Values estimated by a neural network for possibly hypothetical materials (not simulated directly):

B$_{0.69}$Ge$_{0.17}$Zr$_{0.14}$O$_{1.655}$ glass | ML-r²SCAN (remark: a learned potential made the glass) | zero-frequency dielectric constant 5.62
CaYBiSe$_{4}$ (space group Pbam) | ML-DD-RSH-CAM with spin-orbit coupling | estimated band gap 1.76 eV
Y$_{6}$Ta$_{2}$N (space group Fm-3m), (100) facet | ML-r²SCAN+rVV10 | electron work function 3.13 eV
Y$_{2}$O$_{2}$Te (space group I4/mmm), (001) facet | ML-r²SCAN | surface energy γ 0.81 J/m²